Machine-learning estimates, not calculations

According to surrogate HSE06, P on interstitial sites with charge -1 in BeO in P63mc (wurtzite) has a diffusion barrier of 1.62 eV.

At the ML-predicted r2SCAN level, the +2 state of interstitial Ba atoms in orthorhombic Si2N2O shows a long-range migration barrier of 1.37 eV.

At the ML-DFT (r2SCAN) level, vanadium hopping between interstitial positions in ZnTe (zinc telluride) (q = +3) shows a migration barrier of 1.23 eV.

At the ML-HSE06 level, interstitial Co diffusion in CdTe in F-43m (zinc-blende, charge 0) shows a diffusion barrier of 0.39 eV.

At the estimated r2SCAN level, the Ti interstitial [+4] in litharge-type SnO shows a migration enthalpy of 1.06 eV.

At the estimated r2SCAN level, mobile interstitial Br [+1] in zinc-blende ZnS shows a migration enthalpy of 0.65 eV.

At the ML-r2SCAN level, interstitial Ca in charge state +2 in WSe2 in P63/mmc (bulk 2H) shows a hopping barrier for long-range diffusion of 1.51 eV.

At the ML-r2SCAN level, O_int in the -2 charge state in C (diamond-cubic) shows an energy barrier for diffusion (excluding formation) of 4.19 eV.